Surrogate-model predictions for possibly hypothetical materials:

With ML-r2SCAN shifted to the HSE06 gap, we obtain for PaSiO4 (space group R-3m) a refractive index at 589 nm of 2.0.
Calculations on C10H8AgCuI5O8 (space group P-1) with ML-r2SCAN+rVV10 shifted to the HSE06 gap yield a refractive index at 589 nm of 2.0.
Calculations on Cu2 Ga1 Na1 Rh2 S7 (space group P21/m) with ML-r2SCAN shifted to the HSE06 gap yield a refractive index at 589 nm of 3.8.
With ML-r2SCAN shifted to the HSE06 gap, we obtain for LaZrP9N18 (space group Pc) a refractive index at 589 nm of 2.1.
Calculations on the manganese iron fluoride Mn2FeF8 (space group C2/m) with ML-r2SCAN+U shifted to the HSE06 gap yield a refractive index at 589 nm of 1.9.
With ML-r2SCAN shifted to the HSE06 gap, we obtain for the lead gallium titanium selenide Pb2GaTiSe5 (space group Cmc21) a refractive index at 589 nm of 3.6.
With ML-r2SCAN shifted to the HSE06 gap, we obtain for the strontium osmium hydride Sr2OsH4 (space group P63/mmc) a refractive index at 589 nm of 2.6.
Calculations on CoCr(PO4)2 (space group P21/m) with ML-r2SCAN+U shifted to the HSE06 gap yield a refractive index at 589 nm of 2.2.
With ML-r2SCAN+rVV10 shifted to the HSE06 gap, we obtain for S4 Sc4 Sr3 Te8 Y2 (space group I-4m2) a refractive index at 589 nm of 3.3.
Calculations on the potassium aluminum plutonium oxide KAlPuO6 (space group R3c) with ML-r2SCAN shifted to the HSE06 gap yield a refractive index at 589 nm of 2.2.
Calculations on layered perovskite dipotassium tetrafluorozincate with ML-r2SCAN+U shifted to the HSE06 gap yield a refractive index at 589 nm of 1.4.
Calculations on H4 I3 Mo3 Rb1 (space group P-31c) with ML-r2SCAN+U+rVV10 shifted to the HSE06 gap yield a refractive index at 589 nm of 2.6.
Calculations on C13H11Cl2N2Sb (space group P21/m) with ML-r2SCAN+rVV10 shifted to the HSE06 gap yield a refractive index at 589 nm of 2.1.
Calculations on silicon monophosphide (SiP) (space group C2/m) with ML-r2SCAN+rVV10 shifted to the HSE06 gap yield a refractive index at 589 nm of 3.3.
Calculations on Mg7 Na3 P8 Rb3 Zn2 (space group Cc) with ML-r2SCAN shifted to the HSE06 gap yield a refractive index at 589 nm of 2.9.
Calculations on PbCBiH6Br3 (space group Pm) with ML-r2SCAN shifted to the HSE06 gap with spin–orbit coupling yield a refractive index at 589 nm of 2.5.
With ML-r2SCAN shifted to the HSE06 gap, we obtain for the barium yttrium palladium oxide BaY2PdO5 (space group P4/mbm) a refractive index at 589 nm of 2.2.
Calculations on Si28H15N6O6F15 (space group P21/c) with ML-r2SCAN+rVV10 shifted to the HSE06 gap yield a refractive index at 589 nm of 1.9.
Calculations on F24Mg14 (space group P21/c) with ML-r2SCAN+rVV10 shifted to the HSE06 gap yield a refractive index at 589 nm of 1.4.
With ML-r2SCAN+U shifted to the HSE06 gap, we obtain for the strontium yttrium cobalt oxide Sr2YCoO5 (space group P21) a refractive index at 589 nm of 2.0.
Calculations on Cs1 Po2 Y1 (space group P63/mmc) with ML-r2SCAN+rVV10 shifted to the HSE06 gap yield a refractive index at 589 nm of 3.2.
With ML-r2SCAN shifted to the HSE06 gap, we obtain for Cd3 Co9 O48 Ti2 V13 (space group P-1) a refractive index at 589 nm of 2.3.
Calculations on Rb5Br4F (space group Immm) with ML-r2SCAN+rVV10 shifted to the HSE06 gap yield a refractive index at 589 nm of 1.6.
With ML-r2SCAN+rVV10 shifted to the HSE06 gap, we obtain for the rubidium cadmium tin bromide Rb2CdSnBr6 (space group R-3) a refractive index at 589 nm of 2.2.
With ML-r2SCAN+rVV10 shifted to the HSE06 gap, we obtain for the rubidium potassium gold antimonide RbK2Au3Sb2 (space group R-3m) a refractive index at 589 nm of 4.4.
With ML-r2SCAN shifted to the HSE06 gap, we obtain for Be16 N3 P9 Zn2 (space group P-1) a refractive index at 589 nm of 3.3.
Calculations on Al1 At4 Cl2 K1 Rb2 (space group P1) with ML-r2SCAN+rVV10 shifted to the HSE06 gap yield a refractive index at 589 nm of 1.9.
With ML-r2SCAN+rVV10 shifted to the HSE06 gap, we obtain for the thallium manganese thorium telluride TlMnThTe3 (space group Cmcm) a refractive index at 589 nm of 3.6.
Calculations on Al2 Ga2 H9 N1 (space group P21/c) with ML-r2SCAN+rVV10 shifted to the HSE06 gap yield a refractive index at 589 nm of 1.8.
With ML-r2SCAN+U shifted to the HSE06 gap, we obtain for Ge1 Mg4 Mn1 O9 Ti1 (space group P-1) a refractive index at 589 nm of 1.9.
With ML-r2SCAN+rVV10 shifted to the HSE06 gap, we obtain for Cl1 H21 O4 Pt13 (space group P-1) a refractive index at 589 nm of 3.3.
With ML-r2SCAN+rVV10 shifted to the HSE06 gap, we obtain for the barium silver hafnium sulfide BaAg2HfS4 (space group I222) a refractive index at 589 nm of 2.7.